Estimated by a model fitted to DFT

{"formula": "Pmmn TaNi3(010) on Fm-3m Rh(111)", "xc": "ML-estimated r2SCAN+rVV10", "separation work [J m⁻²]": 5.25}
{"formula": "Pnma IrSi(010) deposited on I4/mcm Fe₂B(101)", "xc": "ML-estimated r2SCAN+rVV10", "separation work [J m⁻²]": 3.82}